Properties predicted by machine learning for real and hypothetical materials

At the ML-r²SCAN level, the point defect V_C^{0} in Y7In3C2 [Cmmm, #65] (C-rich) shows a defect formation energy of 1.6 eV.

At the ML-HSE level, Ag6O(TeO4)2 [Fm-3m, #225] shows an energy of formation of -0.4 eV/atom.